P-4m2 AlInP2(112) [zincblende (110)] on P31c Si3N4(10-10) by ML-r²SCAN+rVV10 with HSE06 band edges => band offset CBM(film) − CBM(substrate) -2.89 eV
Mg7Pd2In (space group #139) by ML-DFT (r2SCAN) => ρλ figure of merit along the worst transport axis 16.6 ×10⁻¹⁶ Ω m²
Ag11AsSeCl2F12 (space group Cc) by ML-r²SCAN with spin–orbit coupling => valence-band spin-splitting coefficient α 0.1282 eV Å
RaCuTeO6 (space group P312) by ML-DFT (r2SCAN) => F_vib(600 K) -58 meV/atom
Ca2La2Pt3 (space group #166) by ML-DFT (r2SCAN) => imaginary permittivity ε″ at 633 nm 10.9
Ba2AmB6O12 (space group #8) by ML-DFT (r2SCAN) => hole DOS mass mdh 21.7 m₀
Mg2Si3 (space group C2/m), at 300 K by ML-DFT (r2SCAN) => median vg of heat-carrying phonons 3.61 km s⁻¹
Sr5Eu2MgGa6Si (space group P63/mmc) by ML-DFT (r2SCAN) => cell volume per atom 27.4 Å^3/atom
TlGeBr2I (space group P21212) by ML-r²SCAN+rVV10 shifted to the HSE06 gap => real part of the complex refractive index at 589 nm 2.73
LaScIn2Se4 (space group #10) by ML-r²SCAN+rVV10 => F_vib(1000 K) -520 meV/atom
Cd3AlIr2O9 (space group #194) by ML-DFT (r2SCAN) => Poisson's ratio ν 0.345
HfSn3O8 (space group #71), at a temperature of 300 K by ML-DFT (r2SCAN) => heat-carrier mean free path (median) 80 nm